Estimates for ideal, clean interfaces

## NbAu₂(101̄1) (P6/mmm)/CuInS₂(101) (I4̄2d)
ML-predicted r2SCAN+rVV10 results
remark: this method failed a lab check: work of separation
work of separation W_sep: 1.77 J/m2

## Rh(100) (Fm3̄m)/MgCl₂(0001) (P3̄m1)
ML-predicted r2SCAN+rVV10 results
remark: this method failed a lab check: work of separation
work of separation W_sep: 0.32 J/m2

## GdVO₄(110) (I4₁/amd)/AlGaN₂(010) (Pmc2₁) [wurtzite (10-10)]
ML-predicted r2SCAN+rVV10 results
work of separation W_sep: 1.02 J/m2

## Yb(110) (Fm3̄m)/NaMgF₃(001) (Pnma)
ML-predicted r2SCAN+rVV10 results
remark: this method failed a lab check: work of separation
work of separation W_sep: 0.7 J/m2

## Ti₅Si₃(101̄1) (P6₃/mcm)/VTc(111) (Pm3̄m)
ML-predicted r2SCAN+rVV10 results
work of separation W_sep: 4.81 J/m2

## Al(100) (Fm3̄m)/Mg₂Ge(110) (Fm3̄m)
ML-predicted r2SCAN+rVV10 results
remark: this method failed a lab check: work of separation
work of separation W_sep: 1.29 J/m2

## YNiBi(100) (F4̄3m)/SrTe(100) (Fm3̄m)
ML-predicted r2SCAN+rVV10 results
work of separation W_sep: 1.31 J/m2

## TaTe₂(201̄) (C2/m)/LaAlO₃(0001) (R3̄c)
ML-predicted r2SCAN+rVV10 results
remark: this method failed a lab check: work of separation
work of separation W_sep: 0.39 J/m2

## TaTe₄(110) (P4/mcc)/Si₃Ge(112) (P4̄m2) [diamond structure (110)]
ML-predicted r2SCAN+rVV10 results
remark: this method failed a lab check: work of separation
work of separation W_sep: 1.1 J/m2

## LaMg₃(111) (Fm3̄m)/NaRhO₂(101̄4) (R3̄m)
ML-predicted r2SCAN+rVV10 results
remark: this method failed a lab check: work of separation
work of separation W_sep: 2.42 J/m2

## Fm-3m NaBr(100) on Immm Na2PtO2(010)
ML-predicted r2SCAN+rVV10 results
work of separation W_sep: 0.56 J/m2

## TiN(100) (Fm3̄m)/FeAl₃Si₂(100) (Pbcn)
ML-predicted r2SCAN+rVV10 results
work of separation W_sep: 1.49 J/m2